Machine-learning estimates, not calculations

cubic ScPd3 (110) deposited on tetragonal WSi2 (110); surrogate r2SCAN+rVV10; work of separation W_sep: 3.89 J m⁻²
Pnma CsPbBr3(010) on I-42m Cu2CdSnTe4(101); surrogate r2SCAN+rVV10; work of separation W_sep: 0.41 J m⁻²
cubic CoAl (110) deposited on monoclinic MgWO4 (010); surrogate r2SCAN+rVV10 (remark: this method failed a lab check: work of separation); work of separation W_sep: 0.81 J m⁻²
rhombohedral ZnTiO3 (0001) deposited on c-BN (111)B; surrogate r2SCAN+rVV10; work of separation W_sep: 2.68 J m⁻²
Sb(0001) on TiO2-ended SrTiO3(001) (cubic perovskite structure); surrogate r2SCAN+rVV10 (remark: this method failed a lab check: a work of adhesion's change between two substrates); work of separation W_sep: 0.36 J m⁻²
cubic PdCu3 (100) deposited on cubic LiZn (111); surrogate r2SCAN+rVV10; work of separation W_sep: 2.53 J m⁻²
hexagonal Ru (0001) deposited on tetragonal Mo3B2 (110); surrogate r2SCAN+rVV10; work of separation W_sep: 5.87 J m⁻²
Be(0001) on NbO(110) (niobium monoxide structure); surrogate r2SCAN+rVV10 (remark: this method has passed no lab check, and failed one on pairs that react); work of separation W_sep: 2.89 J m⁻²
Fm-3m Th(100) on P63/mmc Na3P(10-10); surrogate r2SCAN+rVV10 (remark: this method failed a lab check: work of separation); work of separation W_sep: 0.81 J m⁻²
orthorhombic Pd3S (001) deposited on cubic SiC2N4 (110); surrogate r2SCAN+rVV10 (remark: this method failed a lab check: work of separation); work of separation W_sep: 0.33 J m⁻²
C15 NdMg2 (110) deposited on tetragonal Nb5Te4 (110); surrogate r2SCAN+rVV10; work of separation W_sep: 1.41 J m⁻²
cubic PdCu3 (100) deposited on cementite-type Cr3C (011); surrogate r2SCAN+rVV10; work of separation W_sep: 3.92 J m⁻²
cubic CoGa (110) deposited on tetragonal YB4 (110); surrogate r2SCAN+rVV10; work of separation W_sep: 3.29 J m⁻²
tetragonal Ta2Si (101) deposited on tetragonal LaOF (001); surrogate r2SCAN+rVV10 (remark: this method failed a lab check: work of separation); work of separation W_sep: 1.51 J m⁻²
TiAl-ended antiperovskite-structured Ti3AlN (111)–In (101) interface; surrogate r2SCAN+rVV10 (remark: this method has passed no lab check, and failed one on pairs that react); work of separation W_sep: 2.41 J m⁻²
hexagonal TiB2 (10-12) deposited on half-Heusler HoNiSb (110); surrogate r2SCAN+rVV10 (remark: this method failed a lab check: work of separation); work of separation W_sep: 2.86 J m⁻²